Estimated by a model fitted to DFT

At the ML-predicted HSE06 level, Si on O's site next to interstitial K in alpha-Al2O3 (R-3c) shows a pairing energy (Si_O^{••••••} + K_i^{•} → (Si_O–K_i)^{•••••••}, energy cost of separating the pair) of -1.72 eV. At the estimated HSE06 level, Mo on Zn's site next to O on Te's site in ZnTe (F-43m) shows a pairing energy (E_F at the CBM, energy cost of separating the pair) of 0.38 eV. At the ML-estimated HSE06 level, a barium atom occupying a gallium lattice site complexed with an iron atom occupying a gallium lattice site (Ba_Ga–Fe_Ga) in β-gallium sesquioxide shows a pairing energy (Ba_Ga^{•} + Fe_Ga^{×} → (Ba_Ga–Fe_Ga)^{•}, energy cost of separating the pair) of 0.43 eV. According to ML-HSE06, a niobium atom occupying an indium lattice site complexed with the oxygen vacancy (Nb_In–V_O) in bixbyite diindium trioxide has a pairing energy (Nb_In^{••} + V_O^{•} + e⁻ → (Nb_In–V_O)^{••}, energy cost of separating the pair) of -0.31 eV. According to ML-predicted HSE06, a titanium atom occupying a hafnium lattice site complexed with a tungsten atom occupying a hafnium lattice site (Ti_Hf–W_Hf) in hafnium(IV) oxide (Pca21, No. 29) has a pairing energy (Ti_Hf′′ + W_Hf′′′′′′ → (Ti_Hf–W_Hf)′′′′′′′′, energy cost of separating the pair) of -1.3 eV. According to ML-predicted HSE06, a hafnium atom occupying a gallium lattice site complexed with the gallium vacancy (Hf_Ga–V_Ga) in wurtzite gallium mononitride (P63mc, No. 186) has a pairing energy (neutral pair from neutral constituents, energy cost of separating the pair) of 2.82 eV. At the estimated HSE06 level, Al on In's site next to P on In's site in zinc-blende InP (F-43m) shows a pairing energy (Al_In^{×} + P_In^{×} → (Al_In–P_In)^{×}, energy cost of separating the pair) of 0.11 eV. According to estimated HSE06, substitutional iron complexed with a vacancy (Fe_C–V_C) in diamond (carbon) has a pairing energy (Fe_C^{•} + V_C^{×} → (Fe_C–V_C)^{•}, energy cost of separating the pair) of 8.18 eV. According to surrogate HSE06, interstitial C next to interstitial Na in zinc-blende GaP (F-43m) has a pairing energy (neutral pair from neutral constituents, energy cost of separating the pair) of 1.67 eV. At the ML-HSE06 level, a potassium atom occupying an aluminum lattice site complexed with a manganese atom occupying an aluminum lattice site (K_Al–Mn_Al) in wurtzite aluminium nitride shows a pairing energy (E_F at the VBM, energy cost of separating the pair) of -0.27 eV. At the ML-estimated HSE06 level, a vacancy of Ge next to interstitial Ni in diamond-cubic Ge (Fd-3m) shows a pairing energy (neutral pair from neutral constituents, energy cost of separating the pair) of 1.31 eV. At the ML-predicted HSE06 level, Zr on Si's site next to interstitial Cr in alpha-quartz SiO2 (P3221) shows a pairing energy (Zr_Si^{×} + Cr_i^{•} → (Zr_Si–Cr_i)^{•}, energy cost of separating the pair) of 0.35 eV. According to estimated HSE06, an iron atom occupying a zinc lattice site complexed with an interstitial fluorine atom (Fe_Zn–F_i) in indium gallium zinc oxide (P2/m, No. 10) (ordered alloy) has a pairing energy (Fe_Zn^{×} + F_i′ → (Fe_Zn–F_i)′, energy cost of separating the pair) of 0.28 eV. According to ML-HSE06, Br on Si's site next to interstitial C in 3C-SiC (F-43m) has a pairing energy (neutral pair from neutral constituents, energy cost of separating the pair) of 3.57 eV. According to ML-predicted HSE06, K on Mo's site next to Se on S's site in 2H-MoS2 (P63/mmc) has a pairing energy (K_Mo^{×} + Se_S^{×} → (K_Mo–Se_S)^{×}, energy cost of separating the pair) of 0.2 eV. According to ML-predicted HSE06, Ag on B's site next to interstitial Fe in BN (F-43m) has a pairing energy (neutral pair from neutral constituents, energy cost of separating the pair) of 5.69 eV. At the ML-HSE06 level, a carbon atom occupying a sulfur lattice site complexed with a molybdenum atom occupying a tungsten lattice site (C_S–Mo_W) in tungstenite (tungsten(IV) sulfide) (P63/mmc, No. 194) shows a pairing energy (E_F at the VBM, energy cost of separating the pair) of -0.06 eV. According to surrogate HSE06, a carbon atom occupying an oxygen lattice site complexed with the tin vacancy (C_O–V_Sn) in cassiterite (tin(IV) oxide) has a pairing energy (E_F at the VBM, energy cost of separating the pair) of 5.14 eV. According to ML-predicted HSE06, a tungsten atom occupying a copper lattice site complexed with an interstitial carbon atom (W_Cu–C_i) in red copper oxide (Pn-3m, No. 224) has a pairing energy (W_Cu^{•} + C_i′ → (W_Cu–C_i)^{×}, energy cost of separating the pair) of 1.68 eV. According to ML-predicted HSE06, a strontium atom occupying a zirconium lattice site complexed with a tungsten atom occupying a zirconium lattice site (Sr_Zr–W_Zr) in monoclinic zirconium(IV) oxide (P21/c, No. 14) has a pairing energy (neutral pair from neutral constituents, energy cost of separating the pair) of 4.99 eV. At the ML-HSE06 level, a lithium atom occupying a zinc lattice site complexed with an interstitial carbon atom (Li_Zn–C_i) in B4 zinc monoxide shows a pairing energy (E_F at midgap, energy cost of separating the pair) of 1.79 eV. According to surrogate HSE06, a tin atom occupying a strontium lattice site complexed with an interstitial manganese atom (Sn_Sr–Mn_i) in antiferrodistortive strontium titanium trioxide has a pairing energy (Sn_Sr^{••} + Mn_i^{••} → (Sn_Sr–Mn_i)^{••••}, energy cost of separating the pair) of 0.29 eV. At the ML-estimated HSE06 level, an antimony atom occupying a silicon lattice site complexed with an interstitial copper atom (Sb_Si–Cu_i) in sinoite (disilicon dinitride oxide) shows a pairing energy (E_F at the VBM, energy cost of separating the pair) of -1.36 eV. At the estimated HSE06 level, a carbon atom occupying a silicon lattice site complexed with a cadmium atom occupying a silicon lattice site (C_Si–Cd_Si) in β-trisilicon tetranitride (P63/m, No. 176) shows a pairing energy (E_F at the VBM, energy cost of separating the pair) of 1.36 eV.